Estimated by a model fitted to DFT

estimated HSE06 predicts that F on O's site next to Ni on Hf's site in monoclinic HfO2 (remark: shallow levels aren't counted) has a ε(0/-1) referenced to the valence band edge of 1.37 eV. estimated HSE06 gives a complex of the N-on-O substitution and B on the Ge sublattice at nearest-neighbour separation in quartz-type GeO2 (remark: shallow levels aren't counted) a (+2/+1) level measured from the valence band maximum of 1.23 eV. estimated HSE06 gives a complex of a Si_Ga substitution and a V_N vacancy in wurtzite GaN (remark: shallow levels aren't counted) a transition level above valence band (+4/+2) of 0.1 eV. surrogate HSE06 gives interstitial Li paired with a single Se atom replacing O at nearest-neighbour distance in β-Ga2O3 in C2/m (remark: shallow levels aren't counted) a position of the +5/+3 level above the VBM of 0.44 eV. ML-estimated HSE06 gives the S_O substitutional defect as a nearest neighbour of F at an interstitial site in θ-Al2O3 in C2/m (remark: shallow levels aren't counted) a transition level above valence band (+4/+3) of 0.11 eV. ML-estimated HSE06 predicts that Zn in place of one Al atom beside a Mn atom occupying an Al site in wurtzite AlN (remark: shallow levels aren't counted) has a transition level above valence band (+1/0) of 1.1 eV. estimated HSE06 gives the Nb_C-H_i pair in diamond (remark: shallow levels aren't counted) a location of ε(+2/+1) above the valence band edge of 1.01 eV. surrogate HSE06 gives the nearest-neighbour configuration of Na occupying one Ti site and the P-on-O substitution in rutile TiO2 in P42/mnm (remark: shallow levels aren't counted) a location of ε(+4/+2) above the valence band edge of 1.57 eV. ML-HSE06 gives the Ge-on-B substitution and the Sn-on-B substitution on neighbouring sites in BN in F-43m (remark: shallow levels aren't counted) a location of ε(+2/0) above the valence band edge of 4.26 eV. ML-HSE06 predicts that Cd in place of one Zr atom paired with substitutional Ga on the Zr sublattice in monoclinic ZrO2 in P21/c (remark: shallow levels aren't counted) has a thermodynamic +1/0 level above the valence band of 0.57 eV.